ML estimates

Compound; Space group; System; Functional; Isochoric heat capacity per unit volume [MJ/(m³ K)]
Co2(OH)3F; C2/m, no. 12; at 300 K; ML-r2SCAN+U; 2.80
CaSi2O5; Cmce; at 300 K; ML-DFT (r2SCAN); 2.68
Ag2HgGeTe3S; Cm; at 300 K; ML-r2SCAN+rVV10; 1.36
KRh(SO4)2; P-1; at 300 K; ML-DFT (r2SCAN); 2.09
Li2CuP; Cmcm, no. 63; at 300 K; ML-r2SCAN+rVV10; 2.61
AcBi2O4F; P4/mmm; at 300 K; ML-DFT (r2SCAN); 2.09
NaH2AsO4; Fdd2, no. 43; at 300 K; ML-DFT (r2SCAN); 2.17
Bi2GeS4; P4/ncc; at 300 K; ML-DFT (r2SCAN); 1.52
Mg4MnTe4Se; I-4, no. 82; at 300 K; ML-r2SCAN+rVV10; 1.24
Bi2NiScO6; R3, no. 146; at 300 K; ML-r2SCAN+U; 2.68
CoGa(ScO3)2; R-3, no. 148; at 300 K; ML-r2SCAN+U; 3.02
YCrTeO6; P-31c, no. 163; at 300 K; ML-r2SCAN+U; 2.45
Al4HgSe5; R3m, no. 160; at 300 K; ML-DFT (r2SCAN); 1.41
LaScN2; R-3m, no. 166; at 300 K; ML-DFT (r2SCAN); 2.40
BiGa3(RhO3)4; Pmc21, no. 26; at 300 K; ML-DFT (r2SCAN); 2.90
KNdTiO4; P4/nmm, no. 129; at 300 K; ML-DFT (r2SCAN); 2.36